| formula | space group | case | theory | remark | result |
|---|---|---|---|---|---|
| B₄Bi₂O₁₀Sr | P1̄ | - | ML-r2SCAN+rVV10 | - | estimated band gap 4.0 eV |
| Ho4Co3Ga16 | P4/mmm | - | ML-r2SCAN | - | plasma frequency 2.8 eV |
| Hf₃Si₂(100) (P4/mbm) contact on BN(0001) (P6₃/mmc), coincidence cell 2 | - | - | ML-r2SCAN+rVV10 with HSE06 band edges | this method failed a lab check | electron barrier 1.6 eV |
| PbTi₀.₇₅Zr₀.₂₅O₃/CaTi₀.₂₅Zr₀.₇₅O₃ heterojunction, strained to NaNbO₃ (001) | - | - | an ML model of a dielectric-dependent hybrid+SOC | this method failed a lab check | hole barrier from the first layer into the second 1.5 eV |
| Ag2FeF6 | C2/m | neutral Fe vacancy, Fe-rich | ML-r2SCAN | - | formation energy 8.1 eV |
| BiInNi₂ | Pm | neutral V(Bi) center, Bi-rich conditions | ML-r2SCAN | - | formation energy 1.9 eV |
| O₆Ra₂VY | Fm3̄m | - | ML-r2SCAN | - | electron effective mass 1.0 m_e |
| CaMg3(CO3)4 | R32 | Mn on Mg's site | ML-r2SCAN with HSE06 band edges | further charges may be stable | transition level above valence band (0/-1) 6.3 eV |